Estimates from a network trained on simulations for materials that may not exist (not first-principles results)

We ran ML-r2SCAN meta-GGA on W3Ca on amorphous ZrO2 with 2 O/nm² between them (remark: a learned potential made the glass) and found that its unrelaxed W$_{sep}$ is 3.18 J m⁻². When tetragonal Pd$_2$S$_4$Th [I4$_1$/a, #88] (at T = 300 K) is calculated with ML-r2SCAN+rVV10, the κ$_L$ (isotopically pure) is 5.3 W/(m K). We ran ML-r2SCAN+rVV10 with HSE06 band edges on a Pd(111) [Fm$\bar{3}$m]/ZnPtF$_6$(01$\bar{1}$2) [R$\bar{3}$] stack (remark: this method failed a lab check) and found that its electron Schottky barrier is 0.81 eV. When TiN(001) on ZrO2(−111) (baddeleyite structure) is calculated with ML-r2SCAN+rVV10 with HSE06 band edges, the electron Schottky barrier is 0.95 eV. When monoclinic Ba$_4$Bi$_3$Ca$_2$Nb$_3$O$_6$Se$_{12}$ [Cm, #8] is calculated with ML-r2SCAN meta-GGA, the electronic contribution to the dielectric constant is 8.2. We ran ML-r2SCAN+rVV10 on Zn5Te4Se [R3m] (remark: without LO-TO splitting) and found that its highest optical phonon frequency at Γ is 221 cm^-1. We ran ML-DFT (PBEsol) on hexagonal KN$_{14}$Na$_3$Sc$_{12}$ [P$\bar{6}$m2, #187] and found that its formation energy per atom is -1.61 eV per atom. We ran ML-HSE06 hybrid DFT on monoclinic NiO$_8$V$_3$Zn$_2$ [C2, #5] and found that its electronic contribution to the dielectric constant is 4.83. When Al3Sc(111) on La2O3(0001) (A-type sesquioxide structure) is calculated with ML-r2SCAN+rVV10 with HSE06 band edges, the electron Schottky barrier is 1.48 eV. When monoclinic In$_2$KOSe$_3$Tl [P2$_1$, #4] (temperature: 300) is calculated with ML-r2SCAN+rVV10, the average lattice thermal conductivity κ$_L$ at 300 K without isotope scattering (Boltzmann transport equation, r2SCAN) is 0.56 W/(m K). When tetragonal CoPdSn$_2$Sr [P4/nmm, #129] is calculated with ML-r2SCAN meta-GGA, the elastic shear modulus is 30.7 GPa. When orthorhombic N$_9$Nb$_7$ [Immm, #71] is calculated with ML-r2SCAN meta-GGA, the predicted bandgap energy is 0.00 eV. We ran ML-r2SCAN+rVV10 on amorphous Ge11S70Te19 (remark: a learned potential made the glass) and found that its per-atom formation energy is 0.00 eV per atom. We ran ML-HSE06+SOC on InP/AlAs0.75Sb0.25 on InP(001) (remark: this method failed a lab check) and found that its conduction-band edge of the second layer above that of the first layer is 0.43 eV. When V$_\text{S}^{0}$ in hexagonal As$_2$Ca$_3$In$_2$S$_2$ [P6$_3$/mmc, #194] (S-rich conditions) is calculated with ML-r2SCAN meta-GGA, the defect formation enthalpy ΔH$_f$ is 5.25 eV. When (SiO$_2$)$_{0.703}$(MgO)$_{0.216}$(Sc$_2$O$_3$)$_{0.081}$ glass is calculated with ML-HSE06 hybrid DFT (remark: a learned potential made the glass), the predicted band gap including tail states is 5.62 eV. When the Nb$_6$C$_5$/CdS(000$\bar{1}$) contact is calculated with ML-r2SCAN meta-GGA, the interface energy per unit area is 0.14 J m⁻². We ran ML-r2SCAN meta-GGA on rhombohedral BrH$_2$Pu(10$\bar{1}$4) [R$\bar{3}$m, #166] and found that its E$_{vac}$ − E$_{VBM}$ is 4.20 eV. We ran ML-r2SCAN meta-GGA on orthorhombic CrMnTi [Imma, #74] and found that its plasma energy is 3.69 eV. We ran ML-r2SCAN+rVV10 on Ca$_3$VN$_3$(100) [Cmcm] grown on Si$_3$Ge(110) [P$\bar{4}$m2] [diamond structure (100)] (remark: this method failed a lab check) and found that its interfacial work of separation is 1.82 J m⁻². We ran ML-r2SCAN+rVV10 on tetragonal Cs$_2$Cu$_2$Pa$_2$Pd$_{37}$Se$_{14}$ [P$\bar{4}$m2, #115] and found that its formation energy per atom is -0.44 eV per atom. When Ca3Te2Se [Immm] (at 300 K) is calculated with ML-r2SCAN+rVV10, the κ$_L$ (isotopically pure) is 7.3 W/(m K). When orthorhombic CoRu$_2$Si [Immm, #71] is calculated with ML-r2SCAN meta-GGA, the formation energy per atom is -0.21 eV per atom. We ran ML-r2SCAN meta-GGA on monoclinic O$_{21}$PbTa$_8$(10$\bar{1}$) [P2/c, #13] and found that its surface energy is 0.99 J m⁻².